Surrogate-model predictions for known or invented materials.

ML-r²SCAN with hybrid band edges gives amorphous Si0.9Pr0.1O1.19N0.51 on GaN (remark: a learned potential made the glass; this method failed a lab check; 4f levels left out) a ΔEc (Si0.9Pr0.1O1.19N0.51 minus GaN) of 3.13 eV.

ML-r²SCAN with hybrid band edges gives amorphous Al0.9Si0.1O0.94N0.4 on InGaAs2 (remark: a learned potential made the glass; this method failed a lab check) a ΔEc (Al0.9Si0.1O0.94N0.4 minus InGaAs2) of 2.78 eV.

ML-r²SCAN with hybrid band edges predicts that amorphous GeZnO3 on GaN (remark: a learned potential made the glass; this method failed a lab check) has a ΔEc (GeZnO3 minus GaN) of 0.49 eV.

ML-r²SCAN with hybrid band edges predicts that amorphous MgSiO3 on InSb (remark: a learned potential made the glass; this method failed a lab check) has a ΔEc (MgSiO3 minus InSb) of 4.04 eV.

ML-r²SCAN with hybrid band edges gives amorphous P0.8Y0.2O2.3 on 1L-MoS2 (remark: a learned potential made the glass; this method failed a lab check) a ΔEc (P0.8Y0.2O2.3 minus MoS2) of 3.19 eV.

ML-r²SCAN with hybrid band edges predicts that amorphous Sr0.6La0.4O1.2 on 4H-SiC (remark: a learned potential made the glass; this method failed a lab check) has a ΔEc (Sr0.6La0.4O1.2 minus 4H-SiC) of -0.47 eV.

ML-r²SCAN with hybrid band edges predicts that amorphous PTaO5 on GaN (remark: a learned potential made the glass; this method failed a lab check) has a ΔEc (PTaO5 minus GaN) of 2.06 eV.

ML-r²SCAN with hybrid band edges predicts that amorphous B0.9Ta0.1O1.6 on GaN (remark: a learned potential made the glass; this method failed a lab check) has a ΔEc (B0.9Ta0.1O1.6 minus GaN) of 3.37 eV.

ML-r²SCAN with hybrid band edges predicts that amorphous Hf0.6Ti0.4O2 on 3C-SiC (remark: a learned potential made the glass; this method failed a lab check) has a ΔEc (Hf0.6Ti0.4O2 minus 3C-SiC) of 1.43 eV.

ML-r²SCAN with hybrid band edges predicts that amorphous Al0.8Be0.2O1.4 on 4H-SiC (remark: a learned potential made the glass; this method failed a lab check) has a ΔEc (Al0.8Be0.2O1.4 minus 4H-SiC) of 1.12 eV.

ML-r²SCAN with hybrid band edges gives amorphous Hf0.3Ti0.7O2 on InAs (remark: a learned potential made the glass; this method failed a lab check) a ΔEc (Ti0.7Hf0.3O2 minus InAs) of 2.19 eV.

ML-r²SCAN with hybrid band edges predicts that amorphous Sc0.6Al0.4O1.5 on 1L-WS2 (remark: a learned potential made the glass; this method failed a lab check) has a ΔEc (Sc0.6Al0.4O1.5 minus WS2) of 2.28 eV.

ML-r²SCAN with hybrid band edges predicts that amorphous Mg0.7Sc0.3O1.15 on 1L-WSe2 (remark: a learned potential made the glass; this method failed a lab check) has a ΔEc (Mg0.7Sc0.3O1.15 minus WSe2) of 2.47 eV.

ML-r²SCAN with hybrid band edges predicts that amorphous Y0.6Si0.4N1.13 on Si (remark: a learned potential made the glass; this method failed a lab check) has a ΔEc (Y0.6Si0.4N1.13 minus Si) of 1.07 eV.

ML-r²SCAN with hybrid band edges gives amorphous Ba0.9Lu0.1O1.05 on GaN (remark: a learned potential made the glass; this method failed a lab check) a ΔEc (Ba0.9Lu0.1O1.05 minus GaN) of 0.78 eV.

ML-r²SCAN with hybrid band edges gives amorphous Ti0.8Ho0.2O1.9 on 1L-WSe2 (remark: a learned potential made the glass; this method failed a lab check; 4f levels left out) a ΔEc (Ti0.8Ho0.2O1.9 minus WSe2) of 0.08 eV.